Estimated by a model fitted to DFT

formula & symmetry & case & functional & result \\
\hline
wurtzite zinc(II) oxide & - & In$_\text{Zn}$–Zn$_\text{i}$ pair & ML-estimated HSE06 & binding energy E$_{b}$ for (In$_\text{Zn}$-Zn$_\text{i}$)$^{3+}$ from In$_\text{Zn}^{+}$ + Zn$_\text{i}^{2+}$ (positive = bound) -1.12 eV \\
zinc-blende gallium antimonide & - & Y$_\text{Ga}$–Zn$_\text{Ga}$ pair & estimated HSE06 & binding energy E$_{b}$ for neutral defects (positive = bound) 0.01 eV \\
sinoite (disilicon dinitride oxide) & - & Fe$_\text{Si}$–Nb$_\text{Si}$ pair & surrogate HSE06 & binding energy E$_{b}$ for (Fe$_\text{Si}$-Nb$_\text{Si}$)$^{3-}$ from Fe$_\text{Si}^{2-}$ + Nb$_\text{Si}^{-}$ (positive = bound) -0.86 eV \\
hexagonal lanthana & P-3m1 & Be$_\text{La}$–V$_\text{O}$ pair & ML-HSE06 & binding energy E$_{b}$ for (Be$_\text{La}$-V$_\text{O}$)$^{+}$ from Be$_\text{La}^{-}$ + V$_\text{O}^{2+}$ (positive = bound) 0.95 eV \\
h-boron nitride & P6$_{3}$/mmc & F$_\text{i}$–Ni$_\text{i}$ pair & ML-HSE06 & binding energy E$_{b}$ for (F$_\text{i}$-Ni$_\text{i}$)$^{-}$ from F$_\text{i}^{-}$ + Ni$_\text{i}^{0}$ (positive = bound) 0.71 eV \\
HfZrO$_{4}$ (HZO) & Pc & Ga$_\text{Hf}$–Sb$_\text{Hf}$ pair, long-range-ordered alloy & ML-estimated HSE06 & binding energy E$_{b}$ for (Ga$_\text{Hf}$-Sb$_\text{Hf}$)$^{0}$ from Ga$_\text{Hf}^{-}$ + Sb$_\text{Hf}^{+}$ (positive = bound) 0.36 eV \\
B1 magnesia & - & In$_\text{Mg}$–N$_\text{O}$ pair & estimated HSE06 & binding energy E$_{b}$ for (In$_\text{Mg}$-N$_\text{O}$)$^{2+}$ from In$_\text{Mg}^{+}$ + N$_\text{O}^{+}$ (positive = bound) -0.56 eV \\
β-silicon nitride & P6$_{3}$/m & Fe$_\text{Si}$–P$_\text{N}$ pair & surrogate HSE06 & binding energy E$_{b}$ for (Fe$_\text{Si}$-P$_\text{N}$)$^{+}$ from Fe$_\text{Si}^{0}$ + P$_\text{N}^{+}$ (positive = bound) 2.16 eV \\
rhombohedral LAO & - & Li$_\text{La}$–Mo$_\text{Al}$ pair & ML-estimated HSE06 & binding energy E$_{b}$ for p-type limit, E$_{F}$ = E$_{v}$ (positive = bound) 0.14 eV \\
wurtzite aluminum nitride & - & Sc$_\text{Al}$–Sn$_\text{Al}$ pair & estimated HSE06 & binding energy E$_{b}$ for neutral defects (positive = bound) 0.22 eV \\
cubic Sc2O3 & Ia-3 & N on O's site next to Na on Sc's site & ML-estimated HSE06 & binding energy E$_{b}$ for (N$_\text{O}$-Na$_\text{Sc}$)$^{0}$ from N$_\text{O}^{2+}$ + Na$_\text{Sc}^{2-}$ (positive = bound) 1.67 eV \\
beta-silicon carbide & - & Cr$_\text{C}$–Ni$_\text{Si}$ pair & ML-HSE06 & binding energy E$_{b}$ for (Cr$_\text{C}$-Ni$_\text{Si}$)$^{2+}$ from Cr$_\text{C}^{2+}$ + Ni$_\text{Si}^{0}$ (positive = bound) 1.35 eV \\
2H-tungsten disulphide & P6$_{3}$/mmc & Ni$_\text{W}$–F$_\text{i}$ pair & ML-HSE06 & binding energy E$_{b}$ for (Ni$_\text{W}$-F$_\text{i}$)$^{3-}$ from Ni$_\text{W}^{2-}$ + F$_\text{i}^{-}$ (positive = bound) -0.67 eV \\
HfO2 & Pca21 & Li on Hf's site next to interstitial Cu & estimated HSE06 & binding energy E$_{b}$ for (Li$_\text{Hf}$-Cu$_\text{i}$)$^{4-}$ from Li$_\text{Hf}^{3-}$ + Cu$_\text{i}^{-}$ (positive = bound) 0.35 eV \\
diamond-cubic Ge & Fd-3m & N on Ge's site next to vanadium (V, which isn't a vacancy) on Ge's site & ML-HSE06 & binding energy E$_{b}$ for (N$_\text{Ge}$-vanadium$_\text{Ge}$)$^{0}$ from N$_\text{Ge}^{-}$ + vanadium$_\text{Ge}^{+}$ (positive = bound) 1.54 eV \\
wurtzite beryllia & - & W$_\text{Be}$–V$_\text{O}$ pair & ML-predicted HSE06 & binding energy E$_{b}$ for (W$_\text{Be}$-V$_\text{O}$)$^{+}$ from W$_\text{Be}^{+}$ + V$_\text{O}^{0}$ (positive = bound) 2.73 eV \\
monoclinic ZrO2 & P21/c & La on Zr's site next to interstitial O & estimated HSE06 & binding energy E$_{b}$ for E$_{F}$ = E$_{v}$ + E$_{g}$/2 (positive = bound) 0.24 eV \\
wurtzite gallium(III) nitride & P6$_{3}$mc & Hf$_\text{Ga}$–O$_\text{N}$ pair & ML-predicted HSE06 & binding energy E$_{b}$ for E$_{F}$ = E$_{v}$ + E$_{g}$/2 (positive = bound) -0.52 eV \\
α-Al2O3 & R-3c & interstitial K next to interstitial O & ML-HSE06 & binding energy E$_{b}$ for neutral defects (positive = bound) 4.43 eV \\
InGaZnO4 & P2/m & Hf on Ga's site next to Y on Zn's site, an ordered alloy & ML-predicted HSE06 & binding energy E$_{b}$ for (Hf$_\text{Ga}$-Y$_\text{Zn}$)$^{2+}$ from Hf$_\text{Ga}^{+}$ + Y$_\text{Zn}^{+}$ (positive = bound) -0.14 eV \\
cubic boron arsenide & F-43m & Be$_\text{B}$–Se$_\text{As}$ pair & ML-HSE06 & binding energy E$_{b}$ for (Be$_\text{B}$-Se$_\text{As}$)$^{0}$ from Be$_\text{B}^{-}$ + Se$_\text{As}^{+}$ (positive = bound) 1.02 eV \\
argutite (germania) & - & N$_\text{O}$–Nb$_\text{Ge}$ pair & ML-HSE06 & binding energy E$_{b}$ for neutral defects (positive = bound) 2.21 eV \\
cubic yttrium oxide & Ia$\bar{3}$ & Y-site Mn paired with an O-on-Y antisite & ML-predicted HSE06 & binding energy E$_{b}$ for n-type limit, E$_{F}$ = E$_{c}$ (positive = bound) -1.07 eV \\
tetragonal SrTiO3 & I4/mcm & Ga on Ti's site next to interstitial Cl & ML-HSE06 & binding energy E$_{b}$ for (Ga$_\text{Ti}$-Cl$_\text{i}$)$^{2-}$ from Ga$_\text{Ti}^{-}$ + Cl$_\text{i}^{-}$ (positive = bound) 0.15 eV \\
2H-MoS2 & P63/mmc & Ti on Mo's site next to interstitial Mn & ML-predicted HSE06 & binding energy E$_{b}$ for p-type limit, E$_{F}$ = E$_{v}$ (positive = bound) 1.34 eV \\
CuAu-I ordered GaInAs$_{2}$ & P-4m2 & Cl$_\text{As}$–N$_\text{As}$ pair, long-range-ordered alloy & ML-predicted HSE06 & binding energy E$_{b}$ for (Cl$_\text{As}$-N$_\text{As}$)$^{2+}$ from Cl$_\text{As}^{2+}$ + N$_\text{As}^{0}$ (positive = bound) 0.15 eV \\
bixbyite indium(III) oxide & Ia-3 & V$_\text{In}$–Co$_\text{i}$ pair & ML-HSE06 & binding energy E$_{b}$ for neutral defects (positive = bound) 4.15 eV \\
diamond (carbon) & - & Cl$_\text{C}$–O$_\text{i}$ pair & estimated HSE06 & binding energy E$_{b}$ for (Cl$_\text{C}$-O$_\text{i}$)$^{2+}$ from Cl$_\text{C}^{2+}$ + O$_\text{i}^{0}$ (positive = bound) 2.33 eV \\
diamond cubic silicon & Fd-3m & Bi$_\text{Si}$–Fe$_\text{i}$ pair & ML-estimated HSE06 & binding energy E$_{b}$ for (Bi$_\text{Si}$-Fe$_\text{i}$)$^{2+}$ from Bi$_\text{Si}^{+}$ + Fe$_\text{i}^{+}$ (positive = bound) -0.37 eV \\
low quartz (silicon dioxide) & - & Fe$_\text{Si}$–Zr$_\text{Si}$ pair & estimated HSE06 & binding energy E$_{b}$ for neutral defects (positive = bound) 0.3 eV \\
beta-Ga2O3 & C2/m & F on O's site next to Zr on Ga's site & ML-predicted HSE06 & binding energy E$_{b}$ for Fermi level at the host's own trapped hole's level (positive = bound) -0.62 eV \\
fluorite calcium fluoride & - & Cr$_\text{i}$–Li$_\text{i}$ pair & surrogate HSE06 & binding energy E$_{b}$ for (Cr$_\text{i}$-Li$_\text{i}$)$^{4+}$ from Cr$_\text{i}^{3+}$ + Li$_\text{i}^{+}$ (positive = bound) -1.09 eV \\